Predictions of a model fitted to DFT for real and hypothetical materials (not simulated directly)

Task: estimate the ML-hybrid DFT (HSE06) result for S_Cd in CdS (F4̄3m, #216) (remark: further charges may be stable).
Answer: (0/+) donor level above the valence band 0.81 eV

Q: What does ML-r²SCAN+rVV10 with HSE06 band edges give for Cr_Cu in ordered CuIn₀.₅Al₀.₅Te₂ (I4̄2m, #121) (remark: further charges may be stable)?
A: The (0/+) donor level above the valence band is 0.45 eV.

Task: estimate the ML-hybrid DFT (HSE06) result for Gd_Zn in Ga₂ZnTe₄ (I4̄, #82) (remark: further charges may be stable; 4f levels left out).
Answer: (0/+) donor level above the valence band 1.63 eV

Task: estimate the ML-r²SCAN with HSE06 band edges result for Srᵢ in SrB₅C₂N₃ (Cmcm, #63) (remark: further charges may be stable).
Answer: (0/+) donor level above the valence band 1.79 eV

Task: estimate the ML-r²SCAN+rVV10 with HSE06 band edges result for interstitial Bi in BiYTe3 (Cmcm) (remark: further charges may be stable).
Answer: (0/+) donor level above the valence band 0.98 eV

Q: What does ML-r²SCAN+rVV10 with HSE06 band edges give for I_Te in GeTe (R3m, #160) (remark: further charges may be stable)?
A: The (0/+) donor level above the valence band is 0.72 eV.

Q: What does ML-r²SCAN with HSE06 band edges give for P on Zn's site in MgZnS2 (P-4m2) (remark: further charges may be stable)?
A: The (0/+) donor level above the valence band is 2.38 eV.

Q: What does ML-hybrid DFT (HSE06) give for Co_Si in Ba₅Si₂N₆ (P2₁2₁2₁, #19) (remark: further charges may be stable)?
A: The (0/+) donor level above the valence band is 0.75 eV.

Q: What does ML-r²SCAN with HSE06 band edges give for Cl on O's site in TbPO4 (I41/amd) (remark: further charges may be stable; 4f levels left out)?
A: The (0/+) donor level above the valence band is 4.73 eV.

Task: estimate the ML-hybrid DFT (HSE06) result for Au_Hg in ordered Hg₀.₂₅Cd₀.₇₅Te (P4̄3m, #215) (remark: further charges may be stable).
Answer: (0/+) donor level above the valence band 0.09 eV

Task: estimate the ML-DD-RSH-CAM result for Hᵢ in RuBiSe (P2₁/c, #14) (remark: further charges may be stable).
Answer: (0/+) donor level above the valence band 0.84 eV

Q: What does ML-hybrid DFT (HSE06) give for Zr on Nd's site in KNdS2 (R-3m) (remark: further charges may be stable; 4f levels left out)?
A: The (0/+) donor level above the valence band is 2.65 eV.

Q: What does ML-r²SCAN with HSE06 band edges give for Hfᵢ in TiHfY₂Ra₂O₁₁ (I4̄, #82) (remark: further charges may be stable)?
A: The (0/+) donor level above the valence band is 3.47 eV.

Task: estimate the ML-hybrid DFT (HSE06) result for Ti vacancy in Fe6Ti3SO18 (P1) (remark: further charges may be stable).
Answer: (0/+) donor level above the valence band 0.98 eV

Task: estimate the ML-hybrid DFT (HSE06) result for S on F's site in RaPbF6 (R-3) (remark: further charges may be stable).
Answer: (0/+) donor level above the valence band 3.53 eV

Task: estimate the ML-DD-RSH-CAM result for F on Se's site in NbSeAt2 (C2/m) (remark: further charges may be stable).
Answer: (0/+) donor level above the valence band 0.62 eV